BP(001)–HfB2 interface
functional: ML-r2SCAN
interface energy: 2.5 J/m²

Si(111)–Ti2Ga3 interface, with segregated Se
functional: ML-r2SCAN
interface energy: 0.6 J/m²